Rough figures, taken from calculations and perturbed at random.

We report the approximate r2SCAN+rVV10 with HSE06 band edges valence band offset (Mo0.75W0.25S2 relative to PtTeSe) for the 2D heterostructure PtTeSe/MoxW1−xS2 (x = 0.75) (remark: this method failed a lab check: barrier for holes) as -0.67 eV.
For the complex binding energy (isolated defects minus complex) for Sn(Si)[0] + V(O)[2+] → (Sn(Si)–V(O))[2+] for an O monovacancy paired with a substitutional Sn impurity at the Si site in quartz (silica) (P3221, #154) (remark: Sn_Si–v_O(+2) may not be converged), the approximate PBE0 value is 0.57 eV.
When As diffusing interstitially in wurtzite gallium nitride (3+ charge state) is treated with approximate r²SCAN, the upper bound for the barrier height of long-range 3-D migration is 1.61 eV.
In the case of the Ge–vacancy pair moving on the Ni sublattice in fcc nickel, the vacancy formation energy (VFE) from approximate r²SCAN is 1.4 eV.
Within approximate dielectric-dependent hybrid + spin-orbit coupling, the conduction band offset (β-In0.5Ga1.5O3 relative to β-AlIn0.5Ga0.5O3) for β-AlIn0.5Ga0.5O3/β-In0.5Ga1.5O3 on β-In0.5Ga1.5O3(001) comes to -0.17 eV.
The approximate HSE value of the complex binding energy (isolated defects minus complex) for C(N)[1+] + Mg(Si)[0] + 2 h⁺ → (C(N)–Mg(Si))[3+] for a substitutional Mg impurity at the Si site paired with a substitutional C impurity at the N site in β-silicon nitride (remark: C_N–Mg_Si(+3) can rearrange into a lower defect; C_N–Mg_Si can rearrange into a lower defect) is about 1.11 eV.
